# Properties predicted by machine learning for real and hypothetical materials (not simulated directly)

crystal; functional; remark; density [g/cm³]
amorphous Te30S70; ML-r2SCAN+rVV10; a learned potential made the glass; 3.4
TeO₂–GeO₂ glass (61 mol% TeO₂, 39 mol% GeO₂); ML-r2SCAN+rVV10; a learned potential made the glass; 5.1
amorphous Lu63Mg21Mo16 oxide; ML-r2SCAN+rVV10; a learned potential made the glass; 7.7
SiO₂–GeO₂ glass (98 mol% SiO₂, 2 mol% GeO₂); ML-r2SCAN+rVV10; a learned potential made the glass; 2.2
amorphous 86TiO2–14PbO (mol%); ML-r2SCAN+rVV10; a learned potential made the glass; 4.8
Ge₁₅Te₄₉S₃₆ glass (at.%); ML-r2SCAN+rVV10; a learned potential made the glass; 4.4
(Al₂O₃)₀.₂₉(ZnO)₀.₃₈₇(SrO)₀.₃₂₃ glass; ML-r2SCAN+rVV10; a learned potential made the glass; 4.0
amorphous Cu54Zr38Si8 oxide; ML-r2SCAN+rVV10; a learned potential made the glass; 5.3
Ti₃₃Si₁₂Te₁₉Se₃₆ glass (at.%); ML-r2SCAN+rVV10; a learned potential made the glass; 4.5
amorphous H17Ge19Te55Se9; ML-r2SCAN+rVV10; a learned potential made the glass; 5.0
amorphous Se45Ta33Te22; ML-r2SCAN+rVV10; a learned potential made the glass; 7.8
glassy Ni₅₃Zr₃₂B₁₅ (at.%); ML-r2SCAN; a learned potential made the glass; 7.6
(SiO₂)₀.₅₃(CaO)₀.₂₈(ZrO₂)₀.₁₉ glass; ML-r2SCAN+rVV10; a learned potential made the glass; 3.1
In₈Sb₃₄Te₅₈ glass (at.%); ML-r2SCAN+rVV10; a learned potential made the glass; 5.9
amorphous Sr oxynitride with 71% N; ML-r2SCAN+rVV10; a learned potential made the glass; 4.0
amorphous 83.2HfO2–11.6SiO2–5.3Bi2O3 (mol%); ML-r2SCAN+rVV10; a learned potential made the glass; 8.7
amorphous Si44Ge10Se46; ML-r2SCAN+rVV10; a learned potential made the glass; 3.5
(ZnO)₀.₆₃(GeO₂)₀.₁₇(WO₃)₀.₁₃(SiO₂)₀.₀₇ glass; ML-r2SCAN+rVV10; a learned potential made the glass; 5.4
Hf₀.₅₈Si₀.₄₂O₁.₄₅N₀.₃₆ glass; ML-r2SCAN+rVV10; a learned potential made the glass; 6.7
amorphous Nb65Sn20Fe15 oxide; ML-r2SCAN+rVV10; a learned potential made the glass; 4.8
(La₂O₃)₀.₄₁₈(SrO)₀.₅₈₂ glass; ML-r2SCAN+rVV10; a learned potential made the glass; 5.4
(B₂O₃)₀.₃₆₂(Al₂O₃)₀.₂₁₃(SiO₂)₀.₄₂₅ glass; ML-r2SCAN+rVV10; a learned potential made the glass; 2.2
(Nb₂O₅)₀.₄₆(Ta₂O₅)₀.₂₉(Al₂O₃)₀.₂₅ glass; ML-r2SCAN+rVV10; a learned potential made the glass; 5.1
amorphous Ti47Al24Se29; ML-r2SCAN+rVV10; a learned potential made the glass; 4.3